Surrogate-model predictions

| crystal | method | remark | result |
|---|---|---|---|
| TbZn(110) on top of KTbS2(0001) | ML-r2SCAN+rVV10 | this method failed a lab check: work of separation | ideal work of separation (W_sep) 0.36 J m-2 |
| Mg4Ta2O9(0001) on top of Na2Te(111) | ML-r2SCAN+rVV10 | - | ideal work of separation (W_sep) 1.27 J m-2 |
| P6/mmm TiB2(10-11) on Fm-3m BaS(100) | ML-r2SCAN+rVV10 | this method failed a lab check: work of separation | ideal work of separation (W_sep) 0.86 J m-2 |
| I4/mcm Cr5B3(001) on Pm-3m PdCu3(100) | ML-r2SCAN+rVV10 | - | ideal work of separation (W_sep) 4.8 J m-2 |
| Nb3B4(001) on top of tetragonal GeO2(110) | ML-r2SCAN+rVV10 | this method failed a lab check: work of separation | ideal work of separation (W_sep) 2.44 J m-2 |
| Fm-3m LiI(111) on P21/c Bi2O3(10-1) | ML-r2SCAN+rVV10 | - | ideal work of separation (W_sep) 0.59 J m-2 |
| CoGa3(111) on top of NbB2(10-11) | ML-r2SCAN+rVV10 | - | ideal work of separation (W_sep) 2.16 J m-2 |
| YAg(100) on top of AgBr(100) | ML-r2SCAN+rVV10 | this method failed a lab check: work of separation | ideal work of separation (W_sep) 2.15 J m-2 |
| Mg(0001) on top of HoRh(110) | ML-r2SCAN+rVV10 | - | ideal work of separation (W_sep) 1.91 J m-2 |
| Ta(100) on top of c-BN(100) | ML-r2SCAN+rVV10 | this method failed a lab check: work of separation | ideal work of separation (W_sep) 3.88 J m-2 |
| AlSb(111)B on top of hexagonal BN(0001) | ML-r2SCAN+rVV10 | - | ideal work of separation (W_sep) 0.33 J m-2 |
| Pm-3m Sr3SnO(110) on Fm-3m Ac(111) | ML-r2SCAN+rVV10 | - | ideal work of separation (W_sep) 0.74 J m-2 |
| Pm-3m MgAu(110) on F-43m GaP(110) | ML-r2SCAN+rVV10 | this method failed a lab check: work of separation | ideal work of separation (W_sep) 1.18 J m-2 |
| K2PdCl6(111) on top of hexagonal BN(0001) | ML-r2SCAN+rVV10 | - | ideal work of separation (W_sep) 0.32 J m-2 |
| Pt(001)–C-terminated W2C(110) interface | ML-r2SCAN+rVV10 | this method has passed no lab check, and failed one on pairs that react | separation work 3.95 J m-2 |
| Cr(110)–ReB2(11−20) interface | ML-r2SCAN+rVV10 | this method has passed no lab check, and failed one on pairs that react | separation work 4.88 J m-2 |
| MnIr(112) on top of Ir2Si(010) | ML-r2SCAN+rVV10 | - | ideal work of separation (W_sep) 4.42 J m-2 |
| NbSi2(0001) on top of TlBr(110) | ML-r2SCAN+rVV10 | this method failed a lab check: work of separation | ideal work of separation (W_sep) 0.95 J m-2 |
| TaNi3(010) on top of CaAgP(10-10) | ML-r2SCAN+rVV10 | this method failed a lab check: work of separation | ideal work of separation (W_sep) 3.31 J m-2 |
| I4/m Nb5Se4(100) on C2/c Ta2O5(111) | ML-r2SCAN+rVV10 | this method failed a lab check: work of separation | ideal work of separation (W_sep) 0.44 J m-2 |
| TiAl(001) on top of AlB2-type YSi2(11-20) | ML-r2SCAN+rVV10 | - | ideal work of separation (W_sep) 3.27 J m-2 |
| P4/mmm FeNi(101) on Pm-3m SrTl(111) | ML-r2SCAN+rVV10 | - | ideal work of separation (W_sep) 2.06 J m-2 |
| Fe(111) on top of Ti5Se4(110) | ML-r2SCAN+rVV10 | - | ideal work of separation (W_sep) 1.95 J m-2 |
| Te(10-10) on top of MnS(100) | ML-r2SCAN+rVV10 | - | ideal work of separation (W_sep) 0.44 J m-2 |